Machine-learning estimates, not calculations

compound  method  remark  work of separation [J/m²]
R32 Ni3S2(01-12) on Fm-3m ScN(100)  surrogate r2SCAN+rVV10  this method failed a lab check: work of separation  1.79
orthorhombic IrGe(001)/rhombohedral Bi2Te2S(0001) stack  surrogate r2SCAN+rVV10  this method failed a lab check: work of separation  0.63
orthorhombic Nb3B4(001)/monoclinic zinc metasilicate (100) stack  surrogate r2SCAN+rVV10  this method failed a lab check: work of separation  2.25
cubic LuMg(100)/orthorhombic Ir2Si(001) stack  surrogate r2SCAN+rVV10  -  4.41
P63mc BeO(11-20) on P4/nmm BaHBr(001)  surrogate r2SCAN+rVV10  -  0.36
P63/mmc Ru(0001) on P63/m LaBr3(11-20)  surrogate r2SCAN+rVV10  this method failed a lab check: work of separation  0.63
Na(110) on Ti-ended Ti2SC(0001) (211 MAX structure)  surrogate r2SCAN+rVV10  this method has passed no lab check, and failed one on pairs that react  1.24
P4/nmm ZrS(001) on I4/mmm TiGa3(001)  surrogate r2SCAN+rVV10  -  2.31